Rough figures, taken from calculations and perturbed at random.

We report the approximate HSE06 metastable (2−/3−) thermodynamic transition level below the conduction band edge for F on O's site next to a vacancy of O in HfO2 (Pca21) as about 0.37 eV.
For the H–F complex (H_i–F_O) in hafnon (hafnium silicate), the approximate HSE06 metastable (+/0) thermodynamic transition level below the conduction band edge is 5.34 eV.
Density functional theory with approximate HSE06 puts the metastable (+/0) thermodynamic transition level below the conduction band edge for the Si–B complex (Si_i–B_Si) in diamond cubic silicon at 0.15 eV.
For a system consisting of Al on Zn's site next to Cl on S's site in zinc-blende ZnS (F-43m) (remark: Al_Zn–Cl_S(+2) is lower with its parts further apart), the approximate HSE06 metastable (2+/+) thermodynamic transition level below the conduction band edge is about 0.47 eV.
Note that the approximate HSE06 metastable (+/0) thermodynamic transition level below the conduction band edge for the vacancy–Se complex (V_P–Se_P) in cubic indium phosphide (F-43m, no. 216) (remark: the host may rearrange around Se_P–v_P(0)) is about 0.09 eV.
According to approximate HSE06, the metastable (6+/5+) thermodynamic transition level below the conduction band edge for the vacancy–C complex (V_O–C_O) in monoclinic zirconia (P21/c, no. 14) (remark: C_O–v_O(+6) may not be converged) equals about 2.14 eV.
Within approximate HSE06, the metastable (+/0) thermodynamic transition level below the conduction band edge for the vacancy–F complex (V_Sr–F_O) in tetragonal strontium titanate (I4/mcm, no. 140) (remark: sensitive to the host's soft mode; the perfect host can distort, which the reference lacks) comes to 2.38 eV.
As for F on N's site next to S on N's site in wurtzite GaN (P63mc), the metastable (3+/2+) thermodynamic transition level below the conduction band edge with approximate HSE06 comes out at about 1.45 eV.
For the metastable (6+/5+) thermodynamic transition level below the conduction band edge for C on O's site next to a vacancy of O in bixbyite In2O3 (Ia-3) (remark: C_O–v_O(+6) may not be converged), the approximate HSE06 value is 1.34 eV.
With exchange and correlation described by approximate HSE06, the metastable (5+/4+) thermodynamic transition level below the conduction band edge for the vacancy–N complex (V_Mg–N_O) in rocksalt magnesium oxide (remark: N_O–v_Mg(+5) may not be converged; N_O–v_Mg can rearrange into a lower defect) is 5.7 eV.
The approximate HSE06 value of the metastable (+/0) thermodynamic transition level below the conduction band edge for N on O's site next to N on O's site in hexagonal La2O3 (P-3m1) (remark: a level of N_O–N_O may be missing) is about 1.9 eV.
The metastable (3+/2+) thermodynamic transition level below the conduction band edge for the N–B complex (N_O–B_Si) in hafnium silicate (I41/amd, no. 141), according to approximate HSE06, is 4.9 eV.
The approximate HSE06 result for the metastable (0/−) thermodynamic transition level below the conduction band edge of the F–C complex (F_O–C_O) in bixbyite indium oxide is 0.52 eV.
In this work, the metastable (+/0) thermodynamic transition level below the conduction band edge for the C–Be complex (C_N–Be_Al) in wurtzite aluminum nitride at the approximate HSE06 level is 5.27 eV.
Note that the approximate HSE06 metastable (−/2−) thermodynamic transition level below the conduction band edge for Ga on Al's site next to Si on Al's site in alpha-Al2O3 (R-3c) is about 0.59 eV.
Property: metastable (+/0) thermodynamic transition level below the conduction band edge; system: a vacancy on the Te sublattice (V_Te) in zincblende cadmium telluride; approximate HSE06 value: about 0.61 eV.
With exchange and correlation described by approximate HSE06, the metastable (+/0) thermodynamic transition level below the conduction band edge for the Sn–C complex (Sn_In–C_O) in bixbyite indium oxide (Ia-3, no. 206) is about 0.43 eV.
